Within ML-r2SCAN+rVV10, SmBi3S6 (space group P21/m) (remark: without LO-TO splitting) is found to have a highest zone-center phonon frequency of 308 cm⁻¹. Within ML-r2SCAN, SrTi$_{4}$(AsO$_{4}$)$_{6}$ (space group R$\bar{3}$) (remark: without LO-TO splitting) is found to have a highest zone-center phonon frequency of 1016 cm⁻¹. Te4Se4 (space group C2/c) was studied in ML-r2SCAN+rVV10 (remark: without LO-TO splitting), where its highest zone-center phonon frequency equals 195 cm⁻¹. vanadium tungsten oxide (V$_{2}$WO$_{8}$) (space group C2) was studied in ML-r2SCANh (remark: without LO-TO splitting), where its highest zone-center phonon frequency equals 1069 cm⁻¹. HgZnSi2As3P (space group P1) was studied in ML-r2SCAN+rVV10 (remark: without LO-TO splitting), where its highest zone-center phonon frequency equals 447 cm⁻¹. tantalum bromide (TaBr) (space group P2$_{1}$3) was studied in ML-r2SCAN (remark: without LO-TO splitting), where its highest zone-center phonon frequency equals 262 cm⁻¹. Within ML-r2SCAN+U, MnP$_{2}$O$_{7}$ (space group P$\bar{1}$) (remark: without LO-TO splitting) is found to have a highest zone-center phonon frequency of 1229 cm⁻¹. Within ML-r2SCAN, hafnium tin carbide (HfSnC$_{6}$) (space group P6$_{3}$mc) (remark: without LO-TO splitting) is found to have a highest zone-center phonon frequency of 2073 cm⁻¹. lanthanum aluminum silicide (LaAlSi) (space group P4/nmm) was studied in ML-r2SCAN (remark: without LO-TO splitting), where its highest zone-center phonon frequency equals 365 cm⁻¹. BiCoTiO6 (space group P312) was studied in ML-r2SCAN (remark: without LO-TO splitting), where its highest zone-center phonon frequency equals 692 cm⁻¹. Within ML-r2SCAN+U, rubidium cadmium nickel fluoride (Rb$_{3}$CdNi$_{2}$F$_{9}$) (space group P$\bar{3}$m1) (remark: without LO-TO splitting) is found to have a highest zone-center phonon frequency of 500 cm⁻¹. Within ML-r2SCAN, lithium gallium fluoride (Li$_{5}$GaF$_{8}$) (space group P4$_{3}$32) (remark: without LO-TO splitting) is found to have a highest zone-center phonon frequency of 597 cm⁻¹. Within ML-r2SCANh, copper gallium oxide (CuGa$_{3}$O$_{6}$) (space group P2$_{1}$/c) (remark: without LO-TO splitting) is found to have a highest zone-center phonon frequency of 755 cm⁻¹. Within ML-r2SCAN, yttrium gold indium oxide (Y$_{8}$AuIn$_{7}$O$_{24}$) (space group P$\bar{1}$) (remark: without LO-TO splitting) is found to have a highest zone-center phonon frequency of 650 cm⁻¹. Within ML-r2SCAN, Gd3LuSi4S14 (space group R-3m) (remark: without LO-TO splitting) is found to have a highest zone-center phonon frequency of 556 cm⁻¹. TlFeIrO6 (space group P312) was studied in ML-r2SCAN+U+rVV10 (remark: without LO-TO splitting), where its highest zone-center phonon frequency equals 671 cm⁻¹. Within ML-r2SCAN, Ca$_{3}$Ge$_{2}$ZrN$_{6}$ (space group C2/m) (remark: without LO-TO splitting) is found to have a highest zone-center phonon frequency of 677 cm⁻¹. La2Te2O7 (space group Fd-3m) was studied in ML-r2SCAN (remark: without LO-TO splitting), where its highest zone-center phonon frequency equals 606 cm⁻¹. Within ML-r2SCAN, ScMn4Cu16I3 (space group P63mc) (remark: without LO-TO splitting) is found to have a highest zone-center phonon frequency of 300 cm⁻¹. strontium calcium dysprosium oxide (SrCaDy$_{4}$O$_{8}$) (space group Pmc2$_{1}$) was studied in ML-PBE0 (remark: without LO-TO splitting), where its highest zone-center phonon frequency equals 639 cm⁻¹. MgFe$_{2}$O$_{4}$ (magnesium ferrite) (space group I4$_{1}$/a) was studied in ML-PBEsol+U (remark: without LO-TO splitting), where its highest zone-center phonon frequency equals 651 cm⁻¹. Ba$_{2}$CaTiMoO$_{8}$ (space group P$\bar{4}$m2) was studied in ML-r2SCAN+U (remark: without LO-TO splitting), where its highest zone-center phonon frequency equals 853 cm⁻¹. Li$_{5}$Ta$_{3}$Si$_{2}$Te$_{10}$ (space group Pca2$_{1}$) was studied in ML-r2SCAN+rVV10 (remark: without LO-TO splitting), where its highest zone-center phonon frequency equals 444 cm⁻¹. CaYSiO3N (space group Pnma) was studied in ML-r2SCANh (remark: without LO-TO splitting), where its highest zone-center phonon frequency equals 1013 cm⁻¹. Within ML-r2SCAN, zinc gallium sulfide (ZnGa$_{4}$S$_{7}$) (space group C2) (remark: without LO-TO splitting) is found to have a highest zone-center phonon frequency of 393 cm⁻¹. LiAlO2 (space group P21/c) was studied in ML-r2SCAN (remark: without LO-TO splitting), where its highest zone-center phonon frequency equals 880 cm⁻¹. Within ML-r2SCAN, CuH$_{22}$C$_{18}$N$_{10}$O$_{6}$ (space group P$\bar{1}$) (remark: without LO-TO splitting) is found to have a highest zone-center phonon frequency of 3500 cm⁻¹. Within ML-r2SCAN, As2PIr3Se3 (space group Pnma) (remark: without LO-TO splitting) is found to have a highest zone-center phonon frequency of 394 cm⁻¹. Sr3Pa6Zn6Co6Sb14 (space group P1) was studied in ML-r2SCAN+rVV10 (remark: without LO-TO splitting), where its highest zone-center phonon frequency equals 249 cm⁻¹. Within ML-r2SCAN+rVV10, Cs6Er2Zn3Cd3Te12 (space group I-42d) (remark: without LO-TO splitting) is found to have a highest zone-center phonon frequency of 195 cm⁻¹. GdGa$_{3}$(BO$_{3}$)$_{4}$ (gadolinium gallium borate) (space group R32) was studied in ML-r2SCAN (remark: without LO-TO splitting), where its highest zone-center phonon frequency equals 1339 cm⁻¹. Within ML-r2SCAN+rVV10, Na$_{2}$Co$_{6}$H$_{4}$O$_{8}$Ge$_{2}$·2H$_{2}$O (space group P$\bar{1}$) (remark: without LO-TO splitting) is found to have a highest zone-center phonon frequency of 3271 cm⁻¹.